Estimates, from a fitted model

Table. ML-estimated E_g [electron volts].
CsNd3O5 4.6
Ce0.5Sb1.5S3 1.2
Hg3S1.8O0.2I2 2.1
Ba6O5S 3.5
Rb2KLaCl6 6.4
CsBr0.09I0.91 5.9
AgBMo4H6C5O3 1.6
BaBr2H2S7 2.8